Estimated by a model fitted to DFT

{"formula": "hexagonal Sr (10-11) grown on cubic SrO (100)", "xc": "surrogate r2SCAN+rVV10", "remark": "this method failed a lab check: work of separation", "work per unit area to separate the interface into two free surfaces [J/m^2]": 0.53}
{"formula": "CoAl (110) in contact with Li2O (110)", "xc": "surrogate r2SCAN+rVV10", "remark": "this method failed a lab check: a work of adhesion's change between two substrates", "reversible work per unit area to separate the interface into two free surfaces [J/m^2]": 1.3}
{"formula": "tetragonal Ti5Te4 (110) grown on t-HfO2 (001)", "xc": "surrogate r2SCAN+rVV10", "remark": "this method failed a lab check: work of separation", "work per unit area to separate the interface into two free surfaces [J/m^2]": 1.02}
{"formula": "Pm-3n Nb3Te(100) on Pnma LaAsTe(001)", "xc": "surrogate r2SCAN+rVV10", "remark": "this method failed a lab check: work of separation", "work per unit area to separate the interface into two free surfaces [J/m^2]": 1.82}
{"formula": "I41md NbP(001) on F-43m GaP(110)", "xc": "surrogate r2SCAN+rVV10", "remark": "this method failed a lab check: work of separation", "work per unit area to separate the interface into two free surfaces [J/m^2]": 2.72}
{"formula": "P2/c ScNbO4(010) on Fd-3m Ge(111)", "xc": "surrogate r2SCAN+rVV10", "work per unit area to separate the interface into two free surfaces [J/m^2]": 0.78}
{"formula": "tetragonal HfH2 (101) grown on orthorhombic CuTe (001)", "xc": "surrogate r2SCAN+rVV10", "work per unit area to separate the interface into two free surfaces [J/m^2]": 0.81}
{"formula": "rock-salt NbN (100) grown on trigonal BeF2 (10-11)", "xc": "surrogate r2SCAN+rVV10", "remark": "this method failed a lab check: work of separation", "work per unit area to separate the interface into two free surfaces [J/m^2]": 1.09}
{"formula": "Cmcm CaAg(111) on P63/mmc Os(0001)", "xc": "surrogate r2SCAN+rVV10", "work per unit area to separate the interface into two free surfaces [J/m^2]": 2.92}
{"formula": "orthorhombic TiSi (210) grown on cubic HoTe (100)", "xc": "surrogate r2SCAN+rVV10", "work per unit area to separate the interface into two free surfaces [J/m^2]": 1.35}
{"formula": "V (110) in contact with Ti-ended CaTiO3 (010)", "xc": "surrogate r2SCAN+rVV10", "remark": "this method failed a lab check: a work of adhesion's change between two substrates", "reversible work per unit area to separate the interface into two free surfaces [J/m^2]": 2.82}
{"formula": "hexagonal Zr3Al3C5 (0001) grown on cubic ZnTe (111)A", "xc": "surrogate r2SCAN+rVV10", "remark": "this method failed a lab check: work of separation", "work per unit area to separate the interface into two free surfaces [J/m^2]": 1.11}
{"formula": "hexagonal TaB2 (0001) grown on rhombohedral NaInS2 (10-14)", "xc": "surrogate r2SCAN+rVV10", "remark": "this method failed a lab check: work of separation", "work per unit area to separate the interface into two free surfaces [J/m^2]": 2.27}
{"formula": "CuAu (101) in contact with Ta-ended tungsten carbide-type TaN (0001)", "xc": "surrogate r2SCAN+rVV10", "remark": "this method has passed no lab check, and failed one on pairs that react", "reversible work per unit area to separate the interface into two free surfaces [J/m^2]": 4.3}
{"formula": "Fddd TiGe2(010) on R3m MoS2(0001)", "xc": "surrogate r2SCAN+rVV10", "remark": "this method failed a lab check: work of separation", "work per unit area to separate the interface into two free surfaces [J/m^2]": 0.39}
{"formula": "trigonal Ag2BaS2 (0001) grown on orthorhombic perovskite NdRhO3 (001)", "xc": "surrogate r2SCAN+rVV10", "work per unit area to separate the interface into two free surfaces [J/m^2]": 0.96}
{"formula": "zircon TbVO4 (110) grown on chalcopyrite CaGeN2 (101)", "xc": "surrogate r2SCAN+rVV10", "work per unit area to separate the interface into two free surfaces [J/m^2]": 1.46}
{"formula": "L12 Ni3Si (111) grown on tetragonal AgLaOS (001)", "xc": "surrogate r2SCAN+rVV10", "remark": "this method failed a lab check: work of separation", "work per unit area to separate the interface into two free surfaces [J/m^2]": 1.68}
{"formula": "orthorhombic Nb3B4 (001) grown on body-centered cubic Na (100)", "xc": "surrogate r2SCAN+rVV10", "work per unit area to separate the interface into two free surfaces [J/m^2]": 1.23}
{"formula": "α-Li3N (10-10) grown on orthorhombic ZnAs (100)", "xc": "surrogate r2SCAN+rVV10", "work per unit area to separate the interface into two free surfaces [J/m^2]": 0.74}
{"formula": "hexagonal Ti2GaC (0001) grown on cubic RuAl (110)", "xc": "surrogate r2SCAN+rVV10", "work per unit area to separate the interface into two free surfaces [J/m^2]": 5.19}
{"formula": "I41/amd Sn(100) on P2/c ScNbO4(010)", "xc": "surrogate r2SCAN+rVV10", "remark": "this method failed a lab check: work of separation", "work per unit area to separate the interface into two free surfaces [J/m^2]": 0.45}
{"formula": "orthorhombic YSi (111) grown on tetragonal BaTiO3 (100)", "xc": "surrogate r2SCAN+rVV10", "remark": "this method failed a lab check: work of separation", "work per unit area to separate the interface into two free surfaces [J/m^2]": 1.61}
{"formula": "rhombohedral NaScO2 (10-14) grown on SiC (110) [F-43m]", "xc": "surrogate r2SCAN+rVV10", "work per unit area to separate the interface into two free surfaces [J/m^2]": 1.95}